Predictions of a model fitted to DFT for real and hypothetical materials:

crystal & symmetry & case & theory & remark & result \\
\hline
VSb7AsIO13 & P-1 & nickel substituting for vanadium, under the most favorable growth conditions for the defect & ML-r²SCAN with HSE06 band edges & further charges may be stable & formation energy with Fermi level in mid gap 1.54 eV \\
BeP2 & C2/c & germanium substituting for phosphorus & an ML model of the study of a defect (r²SCAN, against HSE06's band edges) & further charges may be stable & defect's formation energy in mid-gap, under the growth that favours it 1.23 eV \\